Within ML-r²SCAN+U, CdMn(CO$_{3}$)$_{2}$ (R$\bar{3}$, no. 148) is found to have a bulk modulus of 111 GPa.
HoFeAl5 (P4/mmm) was studied in ML-DFT-r2SCAN, where its bulk modulus equals 92 GPa.
LaI$_{2}$ (P$\bar{3}$m1, no. 164) was studied in ML-r²SCAN+rVV10, where its bulk modulus equals 17.4 GPa.
Ba$_{6}$Ta$_{3}$Al$_{4}$Sb$_{2}$As$_{11}$ (P$\bar{1}$, no. 2) was studied in ML-DFT-r2SCAN, where its bulk modulus equals 44.6 GPa.
Y4Se5S (C2/m) was studied in ML-r²SCAN+rVV10, where its bulk modulus equals 48.0 GPa.
BiTi$_{4}$Se$_{8}$ (R3, no. 146) was studied in ML-DFT-r2SCAN, where its bulk modulus equals 42.8 GPa.
Ca$_{5}$CoRh$_{4}$ (P4/mmm, no. 123) was studied in ML-DFT-r2SCAN, where its bulk modulus equals 65 GPa.
Within ML-DFT-r2SCAN, ThSn$_{6}$Ru$_{4}$Te$_{6}$ (R3, no. 146) is found to have a bulk modulus of 96 GPa.
ZnCaSe$_{2}$ (P2$_{1}$/c, no. 14) was studied in ML-r²SCAN+rVV10, where its bulk modulus equals 47.8 GPa.
Within ML-DFT-r2SCAN, Sc$_{4}$Ru$_{5}$Sb (Cmmm, no. 65) is found to have a bulk modulus of 167 GPa.
Within ML-DFT-r2SCAN, La3MgAu3Mn2 (Amm2) is found to have a bulk modulus of 67 GPa.
Within ML-DFT-r2SCAN, Eu$_{7}$Al$_{3}$N$_{2}$ (P6$_{3}$/mcm, no. 193) is found to have a bulk modulus of 40.4 GPa.
Sr$_{4}$Zn$_{4}$Sn$_{19}$ (I$\bar{4}$3m, no. 217) was studied in ML-DFT-r2SCAN, where its bulk modulus equals 43.1 GPa.
Sr3SiO4 (P21/m) was studied in ML-DFT-r2SCAN, where its bulk modulus equals 74 GPa.
Within ML-r²SCAN+rVV10, Mg$_{2}$OF$_{2}$ (Ibca, no. 73) is found to have a bulk modulus of 117 GPa.
Within ML-DFT-r2SCAN, ScZn$_{2}$Ga$_{7}$ (I4/mmm, no. 139) is found to have a bulk modulus of 72 GPa.
Mg$_{6}$Pd$_{5}$Zn (Immm, no. 71) was studied in ML-DFT-r2SCAN, where its bulk modulus equals 95 GPa.
Ta$_{5}$Cu$_{4}$N$_{3}$ (R$\bar{3}$m, no. 166) was studied in ML-DFT-r2SCAN, where its bulk modulus equals 243 GPa.
Na2Sn2O3 (I213) was studied in ML-r²SCAN+rVV10, where its bulk modulus equals 37.9 GPa.
HfRh$_{6}$Bi (I4mm, no. 107) was studied in ML-DFT-r2SCAN, where its bulk modulus equals 203 GPa.
BaS4O13 (C2/c) was studied in ML-DFT-r2SCAN, where its bulk modulus equals 19.1 GPa.
Within ML-DFT-r2SCAN, Ca7La7Sc2As4 (Cc) is found to have a bulk modulus of 32.5 GPa.
Within ML-DFT-r2SCAN, SrBaGe (P4/nmm, no. 129) is found to have a bulk modulus of 26.6 GPa.
CuNi$_{3}$S$_{8}$ (R$\bar{3}$, no. 148) was studied in ML-DFT-r2SCAN, where its bulk modulus equals 96 GPa.
SiCF8 (Pm) was studied in ML-DFT-r2SCAN, where its bulk modulus equals 9.0 GPa.
Within ML-r²SCAN+U+rVV10, TlCrBr$_{3}$ (C2/c, no. 15) is found to have a bulk modulus of 23.5 GPa.
Within ML-DFT-r2SCAN, Ti7Mo4Pd2N4O13 (Cm) is found to have a bulk modulus of 186 GPa.
Within ML-DFT-PBEsol, AuGaSiO$_{5}$ (Cmcm, no. 63) is found to have a bulk modulus of 102 GPa.
K$_{2}$ZnMgO$_{4}$ (C2/c, no. 15) was studied in ML-DFT-r2SCAN, where its bulk modulus equals 61 GPa.
Within ML-DFT-r2SCAN, LaIr$_{3}$Ga$_{2}$ (P6/mmm, no. 191) is found to have a bulk modulus of 186 GPa.
Within ML-r²SCAN+rVV10, SiGeS$_{4}$ (P2$_{1}$/c, no. 14) is found to have a bulk modulus of 14.2 GPa.
Within ML-DFT-PBEsol, ScZr$_{4}$N$_{5}$ (I4/m, no. 87) is found to have a bulk modulus of 261 GPa.